Estimates from a network trained on simulations for known or invented materials (not first-principles results).

C9H7BrCuN3O2(103) (P-1, no. 2), from the bulk band edges by ML-HSE06 -> ionization potential 5.40 eV
NiMnSi (P-62m), (11-21) surface by ML-RPBE -> energy of adsorption of CO (GGA-RPBE) -1.45 eV